Learned estimates of DFT results for possibly hypothetical materials (not simulated directly):

Si0.62Sc0.38O1.25N0.37 glass was studied in an ML model of a learned potential, where its density equals 3.0 g/cc. Within an ML model of a learned potential, Ga10Ge22As13Te9S46 glass (at.%) is found to have a density of 3.7 g/cc. Al10As19Te61Se10 glass (at.%) was studied in an ML model of a learned potential, where its density equals 5.2 g/cc. Within an ML model of a learned potential, amorphous As93Mg7 oxide is found to have a density of 3.5 g/cc. Within an ML model of a learned potential, Ge32Si3Te65 glass (at.%) is found to have a density of 5.2 g/cc. amorphous Al49Si39Y12 oxynitride with 40% N was studied in an ML model of a learned potential, where its density equals 3.2 g/cc. Within an ML model of a learned potential, Si0.64Al0.36O1.15N0.45 glass is found to have a density of 2.7 g/cc. Within an ML model of a learned potential, Si17As26Sb12Se11S34 glass (at.%) is found to have a density of 3.2 g/cc. Within an ML model of a learned potential, Si0.78Sr0.22O1.6N0.12 glass is found to have a density of 2.8 g/cc. Within an ML model of a learned potential, amorphous As33Se14S53 is found to have a density of 3.1 g/cc. (Al2O3)0.55(MgO)0.45 glass was studied in an ML model of a learned potential, where its density equals 2.9 g/cc. Within an ML model of a learned potential, (SiO2)0.844(Al2O3)0.087(Sc2O3)0.069 glass is found to have a density of 2.4 g/cc. (SrO)0.551(SiO2)0.368(Ta2O5)0.081 glass was studied in an ML model of a learned potential, where its density equals 4.5 g/cc. Within an ML model of a learned potential, (SiO2)0.667(Al2O3)0.3(Y2O3)0.033 glass is found to have a density of 2.6 g/cc. Within an ML model of a learned potential, glassy Ga75Si15As10 (at.%) is found to have a density of 4.6 g/cc. Within an ML model of a learned potential, As41Sb10Se49 glass (at.%) is found to have a density of 4.5 g/cc. amorphous As23Ga14S55Se8 was studied in an ML model of a learned potential, where its density equals 3.2 g/cc. (MgO)0.639(Al2O3)0.259(Ta2O5)0.102 glass was studied in an ML model of a learned potential, where its density equals 4.2 g/cc. (SiO2)0.868(Sc2O3)0.058(MgO)0.074 glass was studied in an ML model of a learned potential, where its density equals 2.3 g/cc. amorphous Ge25As14S41Se20 was studied in an ML model of a learned potential, where its density equals 3.2 g/cc. Within an ML model of a learned potential, As4Sb21S75 glass (at.%) is found to have a density of 3.3 g/cc. Within an ML model of a learned potential, amorphous Si74Ta22Mg4 oxide is found to have a density of 3.3 g/cc. Within an ML model of a learned potential, amorphous Ti78Si22 oxide is found to have a density of 3.7 g/cc. amorphous Si21Ge9Te70 was studied in an ML model of a learned potential, where its density equals 4.6 g/cc. Within an ML model of a learned potential, (SiO2)0.749(SrO)0.226(La2O3)0.026 glass is found to have a density of 3.0 g/cc. Within an ML model of a learned potential, Sc0.74Si0.26O1.44N0.13 glass is found to have a density of 3.5 g/cc. Within an ML model of a learned potential, Ge37Si22Se41 glass (at.%) is found to have a density of 4.1 g/cc. Within an ML model of a learned potential, amorphous As75Al16Y9 oxynitride with 12% N is found to have a density of 3.9 g/cc. Within an ML model of a learned potential, amorphous SiAlSrO$_x$N$_y$ (Si:Al:Sr = 66:29:5, O:N = 89:11) is found to have a density of 2.6 g/cc. amorphous Al68Si32 oxynitride with 21% N was studied in an ML model of a learned potential, where its density equals 2.8 g/cc. Within an ML model of a learned potential, (Al2O3)0.344(Sc2O3)0.256(TiO2)0.4 glass is found to have a density of 3.6 g/cc. Within an ML model of a learned potential, amorphous As60Te40 is found to have a density of 5.2 g/cc.